At the ML-DFT-r2SCAN level, monoclinic BaGa₂O₄ (barium gallate) [P2₁/c] shows an electron polaron coupling constant α of 2.5.

According to ML-r2SCAN+rVV10 and r2SCAN, Ag2BeMnTeSe3 [P-1] has an electron polaron coupling constant α of 0.7.

According to ML-r2SCAN+rVV10 and r2SCAN, TlAg2InS4 [I-4] has an electron polaron coupling constant α of 0.23.

At the ML-r2SCAN+rVV10 and r2SCAN level, orthorhombic GeScAgTe₂S [Cmcm] shows an electron polaron coupling constant α of 0.7.